All values below are estimates from a machine-learned model of what the named method would give, not calculations or measurements. Some random noise has been added.

Entry for a nearest-neighbor Mg_In–Si_As pair in CuAu-I ordered GaInAs₂ (P-4m2, ordered alloy phase): surrogate HSE06 hybrid DFT binding energy Eb for neutral defects (positive if bound) = 0.4 eV.
Surrogate HSE06 hybrid DFT | a N–Se defect pair (N_O–Se_O) in rutile O2Ti | E_bind (positive = bound) for neutral defects | about 1.3 eV
In the surrogate HSE06 hybrid DFT description of the Al–Pd complex (Al(i)–Pd(i)) in GaSb-I, the binding energy (neutral defects, isolated defects minus complex) is 0.9 eV.
Surrogate HSE06 hybrid DFT | the Wᵢ–W(Al) center in 2H-aluminum nitride | pair binding energy for neutral pair from neutral constituents (energy cost of separating the pair) | 1.11 eV
Turning to a W dopant on a Si site adjacent to an Y dopant on a Si site (W_Si–Y_Si) in zincblende SiC, the surrogate HSE06 hybrid DFT complex binding energy (positive if bound) for neutral pair from neutral constituents amounts to 1.2 eV.
What does surrogate HSE06 hybrid DFT give for the association energy (neutral pair from neutral constituents, positive = bound) of Ta on Ga's site next to interstitial H in zinc-blende GaAs (F-43m)? 1.66 eV.
The table lists the surrogate HSE06 hybrid DFT complex binding energy (neutral defects, energy cost of separating the pair) for the Co_i-V_Zr complex in monoclinic ZrO2 (P21/c) as 8.5 eV.
Based on surrogate HSE06 hybrid DFT, the E_bind for neutral defects (positive = bound) for the nickel-nitrogen pair (Ni(Zn)–N(i)) in zincblende zinc sulfide (F-43m, no. 216) is estimated at about 3.2 eV.
For the pairing energy (neutral pair from neutral constituents, energy released on pairing) for an interstitial O atom next to an interstitial vanadium atom in zinc blende ZnS (F-43m), the surrogate HSE06 hybrid DFT value is about 4.1 eV.
In this work, the binding energy (positive if they attract) (between neutral defects) for O-site F paired with interstitial vanadium in anatase TiO2 (I4_1/amd) at the surrogate HSE06 hybrid DFT level is about -0.26 eV.
The table lists the surrogate HSE06 hybrid DFT pair binding energy (neutral pair from neutral constituents, energy cost of separating the pair) for tellurium on the oxygen site complexed with manganese on the yttrium site in cubic yttrium(III) oxide (Ia-3) as 2.2 eV.
The surrogate HSE06 hybrid DFT functional places the association energy for neutral pair from neutral constituents (positive means attraction) for the (Al_Hf + Cl_O) complex in hafnon (HfSiO₄) at about 6.8 eV.
The surrogate HSE06 hybrid DFT functional places the binding energy of the complex for neutral defects (energy released on pairing) for a substitutional Bi impurity at the Hf site complexed with Ag in an interstitial position in zircon-type hafnium silicate at about 2.3 eV.
Note that the surrogate HSE06 hybrid DFT pair binding energy for neutral pair from neutral constituents (energy cost of separating the pair) for a pair made of a Re dopant on an Al site and vanadium in an interstitial position in θ-alumina (C2/m, #12) is 3.2 eV.
